Machine-learning estimates for materials that may not exist.

With ML-HSE06 + spin-orbit coupling, we obtain for the GaAs/Si0.34375Ge0.65625 interface, strained to GaP0.375Sb0.625 (001) (remark: this method failed a lab check) a CBO (Si0.34375Ge0.65625 − GaAs) of -0.07 eV.
With ML-HSE06 + spin-orbit coupling, we obtain for the InAs0.8125Sb0.1875/In0.0625Al0.8125Ga0.125As0.4375P0.5625 interface, strained to GaSb (110) (remark: this method failed a lab check) a CBO (In0.0625Al0.8125Ga0.125As0.4375P0.5625 − InAs0.8125Sb0.1875) of 0.47 eV.
With ML-HSE06 + spin-orbit coupling, we obtain for the In0.875Ga0.125As/InP interface, strained to In0.125Ga0.875As (001) (remark: this method failed a lab check) a CBO (InP − In0.875Ga0.125As) of 0.45 eV.
Calculations on the ZnSe0.3125Te0.6875/In0.25Ga0.75As0.5625Sb0.4375 interface, strained to GaAs (001) with ML-HSE06 + spin-orbit coupling (remark: this method failed a lab check) yield a CBO (In0.25Ga0.75As0.5625Sb0.4375 − ZnSe0.3125Te0.6875) of -0.54 eV.